Estimated by a model fitted to DFT

{"compound": "fluorite CaF2", "system": "complex of Se in place of one F atom and a Co atom at an interstitial site", "method": "ML-HSE06", "remark": "shallow levels aren't counted", "+2/+1 level relative to the VBM [eV]": 3.38}
{"compound": "ceria (CeO2)", "system": "Si substituting for Ce beside an In atom occupying a Ce site", "method": "ML-estimated HSE06", "charge-neutral pair binding energy [eV]": 0.7}